compound  symmetry  functional  predicted minimum direct energy gap [eV]
CaLaMgSbO₆  P2₁, #4  ML-GW (G₀W₀@r2SCAN)  6.62
SrHfTeO₆  P3̄1c, #163  ML-r²SCAN  3.89